We used a machine-learned model to estimate what the named method would give for every value below; these are not calculations or measurements. Some random noise has been added.

According to ML-estimated HSE06, the pairing energy (isolated neutral defects minus neutral pair, positive if bound) for the 1NN complex of the Ru_i defect with a single Ru atom replacing Ge in SiGe, ordered as zinc blende (the real alloy is random) equals 1.4 eV.
Turning to the nearest-neighbour configuration of a single W atom replacing Si and B occupying one Si site in SiGe, the ML-estimated HSE06 defect binding energy (pair and separate parts all uncharged, positive means bound) amounts to 0.24 eV.
Using ML-estimated r2SCAN, we find that the relaxed separation energy per unit area for the Au(111)/fluorite-type SrF2(111) junction incorporating B at 3.0 atoms per nm² (remark: not checked against measurements) is 0.4 J/m2.
The ML-estimated r2SCAN result for the interfacial work of separation of BaWO4(001) (scheelite structure) coated with Cd(0001), with a sheet density of 3.2e14 Zr atoms per cm² at the boundary (remark: not checked against measurements) is about 0.6 J/m2.
For the F-on-Si substitution with one W atom in place of a host Ge atom as its nearest neighbour in SiGe, ordered as zinc blende (the real alloy is random) (remark: all defects neutral), we find the ML-estimated HSE06 pair binding energy to be 2.4 eV.
The ML-estimated r2SCAN+rVV10 data give the relaxed work of separation (cost per unit area of detaching the film, with the impurity on the more favourable face) for Cr(110) on Zr-ended orthorhombic perovskite-type SrZrO3(101) with 3.0 B atoms per square nanometre trapped beneath the film (remark: this method failed a lab check: a work of adhesion's change between two substrates) as 1.9 J/m2.
According to ML-estimated r2SCAN+rVV10, the impurity-modified work of separation for the Ru(0001)/Al2SiO5(001) (andalusite structure) stack with 7.4e14 atoms/cm² of S between the layers (remark: this method failed a lab check: a work of adhesion's change between two substrates) equals 0.5 J/m².
Result for the W_Ge substitutional defect in the first coordination shell of Co at an interstitial site in GeO2 (P42/mnm), ML-estimated HSE06 level, binding energy (energy released when two neutral defects form a neutral pair): 1.4 eV.
With ML-estimated r2SCAN, the dopant segregation energy (best interface site relative to the semiconductor interior, negative if the interface is preferred) for one vanadium atom in an interstitial position located at the SiGe(001)/Os (hcp) boundary (remark: an idealized interface) is -2.68 eV.
Method: ML-estimated HSE06; property: total complex binding energy (summed formation energies of the neutral constituents minus that of the neutral cluster); structure: a single Ga2As2V defect in Si; value: 5.77 eV.
Our ML-estimated HSE06 estimate of the overall binding energy for a vacant site bordered by two N and two Se in substitutional positions in germanium (remark: all defects neutral) is about 7.5 eV.
With the ML-estimated r2SCAN+rVV10 functional, the relaxed adhesion energy (work per area to split the interface, minimized over which surface keeps the impurity) for the CuZn(110)-on-ZrN(001) (rock salt structure) interface carrying 2.1e14 atoms/cm² of Cr (remark: this method has passed no lab check, and failed one on pairs that react) works out to 2.71 J/m².
This section concerns the 1NN complex of substitutional Cr on the Si site with the Co_i defect in silicon, whose association energy (energy released on pairing, with all species neutral) in ML-estimated HSE06 is 1.36 eV.
In the ML-estimated HSE06 description of the Sn_Si substitutional defect directly beside O at an interstitial site in silicon, the pair binding energy (neutral charge states, negative if unbound) is about 0.2 eV.
The ML-estimated HSE06 pair stabilization energy (energy saved by combining two neutral defects into a neutral complex) for an added O atom on top of the layer and one Hf atom adsorbed on the sheet in adjacent positions in the monolayer MoS2 lattice is about 3.7 eV.
For the relaxed work of adhesion of Cd(0001) on CoSi(110) (FeSi structure) with 4.9e14 H atoms per square centimetre between them (remark: this method has passed no lab check, and failed one on pairs that react), ML-estimated r2SCAN+rVV10 yields about 1.1 J/m².
